Ge₈MgNi₃O₂₀ in P1̄ by ML-r²SCAN+U → bulk modulus 203 GPa
Ba3Sr3Mg2Te5P2 in Cm by ML-r²SCAN+rVV10 → bulk modulus 37.2 GPa